# Output of a DFT surrogate (not simulated directly)

Crystal	Space group	System	Method	Remark	Result
monoclinic Cs<sub>2</sub>Pb<sub>5</sub>B<sub>4</sub>Se<sub>12</sub>	P2<sub>1</sub>, monoclinic	-	ML-DFT (r2SCAN)	-	electronic part of the relative permittivity at the r²SCAN level 6.60
WSe<sub>2</sub> monolayer supported on NiTe<sub>2</sub>	-	-	ML-r²SCAN+rVV10 with HSE06 band edges	this method failed a lab check	n-type Schottky barrier 1.06 eV
orthorhombic Pr<sub>3</sub>TaO<sub>7</sub>(001) surface	Cmcm, orthorhombic	from the bulk band edges	ML-hybrid DFT (HSE06)	4f levels left out	ionization energy 6.16 eV
orthorhombic Ca<sub>2</sub>SiO<sub>4</sub>	Pnma, orthorhombic	paired Ca-on-Si and Si-on-Ca antisites, charge: 0	ML-DFT (r2SCAN)	-	energy cost of swapping two nearby atoms 4.67 eV